Estimated by a model fitted to DFT

According to surrogate HSE06, a W substitutional on Y complexed with Cl in an interstitial position in cubic Y$_{2}$O$_{3}$ (#206) has a pairing energy (isolated defects minus complex) for W$_\text{Y}^{+2}$ + Cl$_\text{i}^{-1}$ ⇌ (W$_\text{Y}$-Cl$_\text{i}$)$^{+1}$ of 1.32 eV.
At the ML-HSE06 level, Co in an interstitial position complexed with Mn in an interstitial position in rocksalt MgO shows a pairing energy (isolated defects minus complex) for Co$_\text{i}^{+1}$ + Mn$_\text{i}^{0}$ ⇌ (Co$_\text{i}$-Mn$_\text{i}$)$^{+1}$ of 0.53 eV.
At the ML-estimated r2SCAN level, vacancy-assisted diffusion of substitutional Y on W sites in bcc W shows a migration barrier of 2.06 eV.
According to ML-estimated HSE06, a P substitutional on Cd complexed with a S substitutional on Te in zincblende CdTe has a pairing energy (isolated defects minus complex) for neutral defects of 0.32 eV.
At the estimated HSE06 level, a Ca substitutional on Ge complexed with Na in an interstitial position in argutite (GeO$_{2}$) shows a pairing energy (isolated defects minus complex) for Fermi level in the middle of the gap of 1.06 eV.
At the ML-estimated HSE06 level, an I substitutional on O complexed with K in an interstitial position in monoclinic HfO$_{2}$ (#14) shows a pairing energy (isolated defects minus complex) for neutral defects of 1.13 eV.
According to ML-estimated HSE06, an Al substitutional on Ca complexed with a Si substitutional on F in CaF$_{2}$ (#225) (remark: shallow levels aren't counted) has an ε(-2/-1) − E$_{v}$ of 9.22 eV.
At the ML-predicted r2SCAN level, vacancy-assisted diffusion of substitutional Cl on Ir sites in fcc Ir shows a migration barrier of 1.76 eV.
According to surrogate HSE06, a Sc substitutional on Al complexed with a Si substitutional on N in wurtzite AlN has a pairing energy (isolated defects minus complex) for Sc$_\text{Al}^{0}$ + Si$_\text{N}^{-1}$ ⇌ (Sc$_\text{Al}$-Si$_\text{N}$)$^{-1}$ of 0.04 eV.
According to ML-estimated HSE06, a S substitutional on N complexed with a Se substitutional on N in h-BN (#194) has a pairing energy (isolated defects minus complex) for S$_\text{N}^{+1}$ + Se$_\text{N}^{+1}$ ⇌ (S$_\text{N}$-Se$_\text{N}$)$^{+2}$ of -1.04 eV.
According to surrogate HSE06, a Fe substitutional on Zr complexed with a Li substitutional on Zr in ordered Hf$_{0.5}$Zr$_{0.5}$O$_{2}$ (#7) (chemically ordered alloy) has a pairing energy (isolated defects minus complex) for Fe$_\text{Zr}^{0}$ + Li$_\text{Zr}^{0}$ ⇌ (Fe$_\text{Zr}$-Li$_\text{Zr}$)$^{0}$ of 0.63 eV.
According to ML-predicted HSE06, a F substitutional on O complexed with an In substitutional on Al in corundum (Al$_{2}$O$_{3}$) has a pairing energy (isolated defects minus complex) for Fermi level in the middle of the gap of 0.14 eV.
According to ML-HSE06, a Li substitutional on Mo complexed with a vacancy on the S sublattice in molybdenite (MoS$_{2}$) (#194) has a pairing energy (isolated defects minus complex) for Fermi level at the valence band maximum of 1.62 eV.
According to surrogate HSE06, As on N's site next to Sr on Ga's site in wurtzite GaN (P63mc) has a pairing energy (isolated defects minus complex) for Fermi level at the valence band maximum of 1.42 eV.
At the ML-estimated r2SCAN level, interstitial Sb (Sb$_\text{i}$) diffusion in rhombohedral TaLiO$_{3}$ (charge state +5) shows a migration barrier of 3.77 eV.
According to ML-HSE06, an I substitutional on O complexed with a vacancy on the Zr sublattice in zircon (ZrSiO$_{4}$) (remark: shallow levels aren't counted) has an ε(+1/+2) − E$_{v}$ of 0.61 eV.
According to ML-predicted HSE06, an Al substitutional on Ga complexed with Cu in an interstitial position in monoclinic Ga$_{2}$O$_{3}$ has a pairing energy (isolated defects minus complex) for Al$_\text{Ga}^{0}$ + Cu$_\text{i}^{+2}$ ⇌ (Al$_\text{Ga}$-Cu$_\text{i}$)$^{+2}$ of 0.02 eV.
At the surrogate HSE06 level, N on C's site next to interstitial O in C (Fd-3m) shows a pairing energy (isolated defects minus complex) for N$_\text{C}^{+1}$ + O$_\text{i}^{0}$ ⇌ (N$_\text{C}$-O$_\text{i}$)$^{+1}$ of 1.26 eV.
At the ML-predicted HSE06 level, Ca on Si's site next to interstitial Na in α-quartz SiO2 (P3221) (remark: shallow levels aren't counted) shows an ε(+1/+2) − E$_{v}$ of 0.33 eV.
At the ML-predicted HSE06 level, Cd on Cu's site next to Re on Cu's site in Cu2O (Pn-3m) shows a pairing energy (isolated defects minus complex) for Cd$_\text{Cu}^{+1}$ + Re$_\text{Cu}^{+1}$ ⇌ (Cd$_\text{Cu}$-Re$_\text{Cu}$)$^{+2}$ of -0.17 eV.
According to estimated HSE06, Ti on Zr's site next to interstitial C in monoclinic ZrO2 (P21/c) (remark: shallow levels aren't counted) has an ε(+2/+4) − E$_{v}$ of 2.78 eV.
At the estimated r2SCAN level, interstitial Mo (Mo$_\text{i}$) diffusion in zincblende ZnS (charge state 0) shows a migration barrier of 1.05 eV.
According to estimated HSE06, a Cl substitutional on O complexed with a Te substitutional on O in hexagonal La$_{2}$O$_{3}$ (#164) has a pairing energy (isolated defects minus complex) for Cl$_\text{O}^{+1}$ + Te$_\text{O}^{+4}$ ⇌ (Cl$_\text{O}$-Te$_\text{O}$)$^{+5}$ of 0.17 eV.
At the ML-predicted HSE06 level, vacancy-assisted diffusion of substitutional Mo on Ga sites in zincblende GaSb (charge state +1) shows a migration barrier of 1.84 eV.
According to estimated r2SCAN, interstitial N (N$_\text{i}$) diffusion in garnet Al$_{5}$Y$_{3}$O$_{12}$ (charge state -3) has a migration barrier of 1.51 eV.
At the ML-predicted HSE06 level, a Ge substitutional on Sr complexed with an Y substitutional on Sr in tetragonal TiSrO$_{3}$ (#140) shows a pairing energy (isolated defects minus complex) for neutral defects of -0.01 eV.
At the ML-HSE06 level, a Hf substitutional on Ti complexed with a Li substitutional on Ti in anatase TiO$_{2}$ (#141) shows a pairing energy (isolated defects minus complex) for Hf$_\text{Ti}^{0}$ + Li$_\text{Ti}^{0}$ ⇌ (Hf$_\text{Ti}$-Li$_\text{Ti}$)$^{0}$ of 0.08 eV.
At the ML-HSE06 level, a vacancy of In next to interstitial K in zinc-blende InP (F-43m) (remark: shallow levels aren't counted) shows an ε(0/+1) − E$_{v}$ of 0.22 eV.
At the ML-HSE06 level, interstitial Be next to interstitial N in rutile SnO2 (P42/mnm) (remark: shallow levels aren't counted) shows an ε(+1/+3) − E$_{v}$ of 0.96 eV.
At the ML-HSE06 level, Ga on La's site next to Ga on O's site in rhombohedral LaAlO3 (R-3c) shows a pairing energy (isolated defects minus complex) for Ga$_\text{La}^{0}$ + Ga$_\text{O}^{+5}$ ⇌ (Ga$_\text{La}$-Ga$_\text{O}$)$^{+5}$ of 1.54 eV.
According to estimated HSE06, W on Zn's site next to interstitial O in ZnTe (F-43m) (remark: shallow levels aren't counted) has an E$_{c}$ − ε(0/+1) of 1.35 eV.
According to surrogate r2SCAN, vacancy-assisted diffusion of substitutional La on Nb sites in bcc Nb has a migration barrier of 1.31 eV.